Calculated results with some random noise added

Within approximate r2SCAN, interstitial O atoms in the -2 charge state in SiC (4H) is found to have a rate-limiting migration barrier (within the (0 0 1) plane) of 3.2 eV.